Surrogate-model predictions

* RuGa2 (001) (Fddd)/HfO2 (101) (P42/nmc) junction: ML-estimated r²SCAN+rVV10 work of separation 1.09 J/m²